Surrogate-model predictions

Task: estimate the ML-predicted r²SCAN+rVV10 result for the Fm-3m Pt (110)/Pm-3n Nb3Sn (100) interface.
Answer: separation work 5.96 J m⁻²

Q: What does ML-predicted r²SCAN+rVV10 give for the R-3m B13C2 (01-15)/F-43m GaP (110) interface (remark: this method failed a lab check: work of separation)?
A: The separation work is 2.01 J m⁻².

Task: estimate the ML-predicted r²SCAN+rVV10 result for the I4/mcm Zr2Si (101)/Fm-3m Au (100) interface.
Answer: separation work 3.45 J m⁻²

Task: estimate the ML-predicted r²SCAN+rVV10 result for the Fm-3m NaCl (110)/P3121 Se (10-10) interface.
Answer: separation work 0.2 J m⁻²

Q: What does ML-predicted r²SCAN+rVV10 give for P4/mmm TiAlN2(001) [rock salt (100)] on C2/m TiO(20-1)?
A: The separation work is 3.92 J m⁻².

Task: estimate the ML-predicted r²SCAN+rVV10 result for the P63/mmc Hf (10-11)/P63/mcm Hf5Ge3 (10-10) interface.
Answer: separation work 3.87 J m⁻²

Q: What does ML-predicted r²SCAN+rVV10 give for the Im-3m W (110)/C2 Ni5Ge3 (100) interface?
A: The separation work is 4.56 J m⁻².

Task: estimate the ML-predicted r²SCAN+rVV10 result for the Fm-3m LaMg3 (100)/Fm-3m Pd (100) interface.
Answer: separation work 3.78 J m⁻²

Q: What does ML-predicted r²SCAN+rVV10 give for the Pnnm NiSb2 (101)/Pm-3m TbZn (100) interface?
A: The separation work is 2.59 J m⁻².

Q: What does ML-predicted r²SCAN+rVV10 give for the Pm-3m Ca3SnO (110)/R-3m Ba3Nb2O8 (01-12) interface?
A: The separation work is 0.71 J m⁻².

Q: What does ML-predicted r²SCAN+rVV10 give for P6422 TaSi2(10-10) on Pnma LaScO3(001) (remark: this method failed a lab check: work of separation)?
A: The separation work is 2.08 J m⁻².

Task: estimate the ML-predicted r²SCAN+rVV10 result for P21/c Pt5Se4(001) on Fm-3m CaTe(100) (remark: this method failed a lab check: work of separation).
Answer: separation work 0.84 J m⁻²

Q: What does ML-predicted r²SCAN+rVV10 give for I4/mmm OsAl2(001) on P212121 Ag2SiO3(001)?
A: The separation work is 2.79 J m⁻².

Q: What does ML-predicted r²SCAN+rVV10 give for the P63/mmc Ti2GaC (10-10)/P4/mmm FePd (101) interface?
A: The separation work is 2.41 J m⁻².

Q: What does ML-predicted r²SCAN+rVV10 give for the R-3m Bi4Se3 (0001)/Immm V3B4 (001) interface?
A: The separation work is 2.19 J m⁻².

Q: What does ML-predicted r²SCAN+rVV10 give for Pm-3m LaZn(110) on Pm-3m NbIr3(100)?
A: The separation work is 4.19 J m⁻².

Task: estimate the ML-predicted r²SCAN+rVV10 result for Fe(110) on NaTaO3(120) (orthorhombic perovskite structure) (remark: this method failed a lab check: a work of adhesion's change between two substrates).
Answer: ideal work of separation (W_sep) 1.07 J m⁻²

Q: What does ML-predicted r²SCAN+rVV10 give for the P4/nmm NaMgAs (001)/R-3m RbNdS2 (10-14) interface?
A: The separation work is 0.68 J m⁻².

Q: What does ML-predicted r²SCAN+rVV10 give for the Fm-3m Pd (111)/R3m MoS2 (0001) interface (remark: this method failed a lab check: work of separation)?
A: The separation work is 1.48 J m⁻².

Q: What does ML-predicted r²SCAN+rVV10 give for the F-43m NbFeSb (110)/R-3m BaTiF6 (11-20) interface?
A: The separation work is 0.48 J m⁻².

Task: estimate the ML-predicted r²SCAN+rVV10 result for the P6/mmm YGa2 (11-20)/P-6m2 MoP (10-11) interface.
Answer: separation work 2.98 J m⁻²

Q: What does ML-predicted r²SCAN+rVV10 give for Fm-3m Ag(111) on Cmcm CaAg(111)?
A: The separation work is 1.78 J m⁻².

Q: What does ML-predicted r²SCAN+rVV10 give for P-6m2 TaN(10-11) on R3m ZrCl2(0001) (remark: this method failed a lab check: work of separation)?
A: The separation work is 0.49 J m⁻².

Task: estimate the ML-predicted r²SCAN+rVV10 result for P42/mmc PtS(110) on R-3 CaPdF6(11-20).
Answer: separation work 0.91 J m⁻²

Task: estimate the ML-predicted r²SCAN+rVV10 result for the I4/mcm CoSn2 (100)/Imma MgB7 (001) interface (remark: this method failed a lab check: work of separation).
Answer: separation work 2.19 J m⁻²

Q: What does ML-predicted r²SCAN+rVV10 give for the P6/mmm YGa2 (10-11)/R-3m RbTmO2 (10-11) interface (remark: this method failed a lab check: work of separation)?
A: The separation work is 0.73 J m⁻².

Q: What does ML-predicted r²SCAN+rVV10 give for the P-3m1 ZrTe2 (0001)/P-3m1 Ge2As2Te5 (0001) interface (remark: this method failed a lab check: work of separation)?
A: The separation work is 0.34 J m⁻².

Task: estimate the ML-predicted r²SCAN+rVV10 result for the Cmcm CaPtO3 (110)/C2/c LiTa3O8 (110) interface.
Answer: separation work 1.93 J m⁻²

Task: estimate the ML-predicted r²SCAN+rVV10 result for the I41/amd Sn (100)/R-3c Zr3O (11-23) interface.
Answer: separation work 2.76 J m⁻²

Q: What does ML-predicted r²SCAN+rVV10 give for Cmce Ga(100) on Pmmn CuTe(001)?
A: The separation work is 0.44 J m⁻².

Q: What does ML-predicted r²SCAN+rVV10 give for Fm-3m CoSi2(111) on P63/mmc Sr(0001)?
A: The separation work is 2.07 J m⁻².

Task: estimate the ML-predicted r²SCAN+rVV10 result for the Pnma SrSnO3 (001)/Fm-3m LiF (100) interface.
Answer: separation work 0.53 J m⁻²